Machine-learning estimates, not calculations

crystal & space group & case & theory & remark & result \\
\hline
cuprite Cu2O & - & one Si atom in place of a host O atom paired with Ni at an interstitial site at nearest-neighbour distance & estimated HSE06 & shallow levels aren't counted & +2/+1 thermodynamic level (from VBM) 0.27 eV \\
corundum (Al2O3) & - & one Cu atom in an interstitial position adjacent to one Zr atom in place of a host Al atom & ML-HSE06 & shallow levels aren't counted & energy of the -1/-2 transition above the valence band top 7.75 eV \\
α-quartz SiO2 & - & complex of I replacing an O atom and S replacing an O atom & estimated HSE06 & - & defect-pair binding energy for I_O(+2) + S_O(+1) → I_O–S_O(+3) -0.11 eV \\
BN & - & K interstitial [+1], zinc-blende & ML-predicted HSE06 & - & hopping barrier for long-range diffusion 1.81 eV \\
α-quartz GeO2 & - & Si substituting for Ge paired with a Cu_i interstitial & ML-predicted HSE06 & - & energy released by the reaction Si_Ge(0) + Cu_i(-1) → Si_Ge–Cu_i(-1) 0.36 eV \\
GaSb-I & - & N at a site normally held by Sb paired with the N_Sb substitutional defect at nearest-neighbour distance & ML-predicted HSE06 & - & complex binding energy, N_Sb(0) + N_Sb(0) → N_Sb–N_Sb(0) -0.18 eV \\
β-Si3N4 & P63/m & nearest-neighbor pair of a V_Si vacancy and a boron atom occupying a silicon site & ML-HSE06 & shallow levels aren't counted & transition level above valence band (-3/-4) 3.55 eV \\
m-ZrO2 & - & 1NN complex of substitutional Cd on the Zr site with interstitial Na & surrogate HSE06 & shallow levels aren't counted & thermodynamic charge transition level (+2/+1) from the valence band 0.22 eV \\
hexagonal GaN & - & nearest-neighbour configuration of the Mo-on-Ga substitution and one In atom in place of a host Ga atom & ML-estimated HSE06 & - & binding energy with the Fermi level at mid-gap 0.07 eV \\
diamond cubic Si & Fd-3m & aluminum replacing a silicon atom next to magnesium substituting for silicon & estimated HSE06 & - & association energy for Al_Si(-1) + Mg_Si(0) → Al_Si–Mg_Si(-1) 0.94 eV \\
bixbyite In2O3 & Ia-3 & Ta occupying one In site directly beside Ca at a site normally held by In & estimated HSE06 & - & binding energy of the pair in charge state +1 0.99 eV \\
4H-SiC & - & nitrogen at a silicon site paired with a tellurium atom occupying a carbon site & ML-HSE06 & shallow levels aren't counted & energy of the +2/+1 transition above the valence band top 0.99 eV \\
diamond (C) & - & Pd on the C sublattice in the first coordination shell of S at a site normally held by C & estimated HSE06 & shallow levels aren't counted & 0/-1 thermodynamic level (from VBM) 4.18 eV \\
wurtzite AlN & - & single Zr atom replacing Al and one P atom in place of a host N atom side by side & estimated HSE06 & shallow levels aren't counted & E(+1/0) − E_VBM 4.34 eV \\
bixbyite Y2O3 & - & substitutional Mn on the Y site immediately neighbouring an interstitial O atom & ML-HSE06 & - & binding energy (positive if they attract) (Fermi level at the conduction band's bottom) -0.75 eV \\
wurtzite ZnO & P63mc & substitutional Ag on the Zn site adjacent to C substituting for O & ML-predicted HSE06 & - & binding energy (positive if they attract) (Ag_Zn(+1) + C_O(+2) → Ag_Zn–C_O(+3)) 3.37 eV \\
β-Ga2O3 & - & nearest-neighbour configuration of a single Te atom replacing O and S substituting for O & ML-predicted HSE06 & - & binding energy (positive if they attract) (S_O(+2) + Te_O(+3) → S_O–Te_O(+5)) -0.17 eV \\
zinc-blende InP & F-43m & As on the In sublattice with Sn on the In sublattice as its nearest neighbour & surrogate HSE06 & - & pair binding energy (As_In(+1) + Sn_In(+1) → As_In–Sn_In(+2)) -0.23 eV \\
MgO & Fm-3m & nearest-neighbour configuration of the Zn_Mg substitutional defect and an extra C atom between lattice sites & ML-predicted HSE06 & shallow levels aren't counted & (+4/+2) level measured from the valence band maximum 1.48 eV \\
sinoite (Si2N2O) & - & Ni at an interstitial site next to a vacant Si site & ML-estimated HSE06 & shallow levels aren't counted & E(0/-1) − E_VBM 2.05 eV \\
Hf0.5Zr0.5O2 in hafnia's polar orthorhombic form, with Hf and Zr in alternate (001) planes & - & substitutional Se on the O site as a nearest neighbour of Ge on the Zr sublattice & ML-estimated HSE06 & shallow levels aren't counted & transition level above valence band (+4/+2) 1.35 eV \\
rhombohedral LaAlO3 & R-3c & one Cu atom in an interstitial position next to an extra Cl atom between lattice sites & surrogate HSE06 & - & binding energy of the complex formed via Cl_i(-1) + Cu_i(-1) → Cl_i–Cu_i(-2) 0.49 eV \\
cubic BAs & - & S on As's site next to W on B's site & ML-predicted HSE06 & shallow levels aren't counted & (+2/+1) level measured from the valence band maximum 0.75 eV \\
sphalerite ZnSe & - & In on Zn's site next to Sn on Zn's site & estimated HSE06 & - & binding energy of the +1 complex 0.17 eV \\